Ba₅NbN₅ [Pbcm, orthorhombic], 300 K by ML-r²SCAN -> κ_L (isotopically pure) 1.27 W m-1 K-1
RaIn4Se7 [Pc], temperature: 300 by ML-r²SCAN -> isotropic average of the lattice thermal conductivity tensor at room temperature without isotopic disorder (phonon Boltzmann equation, r2SCAN meta-GGA) 0.313 W m-1 K-1
CrAg6PdF11 [I4/mmm], at 300 K by ML-r²SCAN -> κ_L (isotopically pure) 0.97 W m-1 K-1
Rb₂PdCl₆ [Fm-3m, cubic], 300 K by ML-r²SCAN+rVV10 -> κ_L (isotopically pure) 0.96 W m-1 K-1
Li₃V₃BP₆O₂₅ [P4₁, tetragonal], temperature: 300 by ML-r²SCAN -> isotropic average of the lattice thermal conductivity tensor at room temperature without isotopic disorder (phonon Boltzmann equation, r2SCAN meta-GGA) 1.68 W m-1 K-1
InAgSeS₂ [P-42₁m, tetragonal], 300 K by ML-r²SCAN -> κ_L (isotopically pure) 1.02 W m-1 K-1
Y2SiO5 [C2/c], at 300 K by ML-r²SCAN -> κ_L (isotopically pure) 3.5 W m-1 K-1
BaSc2PdO5 [P4/mbm], temperature: 300 by ML-r²SCAN -> isotropic average of the lattice thermal conductivity tensor at room temperature without isotopic disorder (phonon Boltzmann equation, r2SCAN meta-GGA) 3.8 W m-1 K-1
Na15SnGe8P [Cmcm], temperature: 300 by ML-r²SCAN+rVV10 -> isotropic average of the lattice thermal conductivity tensor at room temperature without isotopic disorder (phonon Boltzmann equation, r2SCAN meta-GGA) 0.73 W m-1 K-1
GeFeS₂ [P2₁/c, monoclinic], 300 K by ML-r²SCAN+rVV10 -> κ_L (isotopically pure) 3.4 W m-1 K-1
Mg2TaPt3Sb3 [Cc], at 300 K by ML-r²SCAN -> κ_L (isotopically pure) 6.0 W m-1 K-1
NiSi₆₄ [P-43m, cubic] by ML-r²SCAN -> isotropic average of the lattice thermal conductivity tensor at room temperature without isotopic disorder (phonon Boltzmann equation, r2SCAN meta-GGA) 32.0 W m-1 K-1
ZnAlSbSe [R3m, rhombohedral], temperature: 300 by ML-r²SCAN+rVV10 -> isotropic average of the lattice thermal conductivity tensor at room temperature without isotopic disorder (phonon Boltzmann equation, r2SCAN meta-GGA) 10.3 W m-1 K-1
Y₃ScO₆ [Ia-3, cubic] by ML-r²SCAN -> isotropic average of the lattice thermal conductivity tensor at room temperature without isotopic disorder (phonon Boltzmann equation, r2SCAN meta-GGA) 8.9 W m-1 K-1
Ba2ScInS5 [Cmc21], at 300 K by ML-r²SCAN+rVV10 -> κ_L (isotopically pure) 2.17 W m-1 K-1
AgHg2InSe4 [I-42m] by ML-r²SCAN -> isotropic average of the lattice thermal conductivity tensor at room temperature without isotopic disorder (phonon Boltzmann equation, r2SCAN meta-GGA) 0.48 W m-1 K-1
Sr₃Ge₂Si₂Te [I-42m, tetragonal] by ML-r²SCAN -> isotropic average of the lattice thermal conductivity tensor at room temperature without isotopic disorder (phonon Boltzmann equation, r2SCAN meta-GGA) 0.73 W m-1 K-1
Te₂SO₇ [Pmn2₁, orthorhombic], 300 K by ML-r²SCAN+rVV10 -> κ_L (isotopically pure) 1.78 W m-1 K-1
Sr₄In₂S₅ [R-3m, rhombohedral], temperature: 300 by ML-r²SCAN+rVV10 -> isotropic average of the lattice thermal conductivity tensor at room temperature without isotopic disorder (phonon Boltzmann equation, r2SCAN meta-GGA) 2.17 W m-1 K-1
Ba₄PtO₆ [P-42c, tetragonal], 300 K by ML-r²SCAN -> κ_L (isotopically pure) 1.86 W m-1 K-1
SbSI [C2/m, monoclinic], temperature: 300 by ML-r²SCAN+rVV10 -> isotropic average of the lattice thermal conductivity tensor at room temperature without isotopic disorder (phonon Boltzmann equation, r2SCAN meta-GGA) 1.35 W m-1 K-1
Cu3TaTeSe2S [Cm], at 300 K by ML-r²SCAN -> κ_L (isotopically pure) 4.5 W m-1 K-1
Ba₁₂Mg₁₈I₁₀Br₅N₁₅ [Pm, monoclinic], 300 K by ML-r²SCAN -> κ_L (isotopically pure) 1.06 W m-1 K-1
Tl₂NiGeO₄ [P-1, triclinic], 300 K by ML-r²SCAN+U -> κ_L (isotopically pure) 0.70 W m-1 K-1
Zn₂ScTaO₆ [R3, rhombohedral], temperature: 300 by ML-r²SCAN -> isotropic average of the lattice thermal conductivity tensor at room temperature without isotopic disorder (phonon Boltzmann equation, r2SCAN meta-GGA) 3.4 W m-1 K-1
Y9Ga5Se21 [R3] by ML-r²SCAN -> isotropic average of the lattice thermal conductivity tensor at room temperature without isotopic disorder (phonon Boltzmann equation, r2SCAN meta-GGA) 0.55 W m-1 K-1
Sr₄ScGa₇O₁₆ [P2₁, monoclinic], temperature: 300 by ML-r²SCAN -> isotropic average of the lattice thermal conductivity tensor at room temperature without isotopic disorder (phonon Boltzmann equation, r2SCAN meta-GGA) 1.50 W m-1 K-1
GdBi₁₁O₁₂(SO₃)₆ [P1, triclinic], 300 K by ML-r²SCAN -> κ_L (isotopically pure) 0.89 W m-1 K-1
ZnMgS2 [R3m], temperature: 300 by ML-r²SCAN+rVV10 -> isotropic average of the lattice thermal conductivity tensor at room temperature without isotopic disorder (phonon Boltzmann equation, r2SCAN meta-GGA) 18.4 W m-1 K-1
TlAgB₂Cl₈ [R-3, rhombohedral], temperature: 300 by ML-r²SCAN+rVV10 -> isotropic average of the lattice thermal conductivity tensor at room temperature without isotopic disorder (phonon Boltzmann equation, r2SCAN meta-GGA) 0.36 W m-1 K-1
Ba₄CeTiO₈ [Cmmm, orthorhombic], 300 K by ML-r²SCAN -> κ_L (isotopically pure) 2.35 W m-1 K-1
Po₃O₃N₂ [Cmc2₁, orthorhombic], 300 K by ML-r²SCAN -> κ_L (isotopically pure) 1.73 W m-1 K-1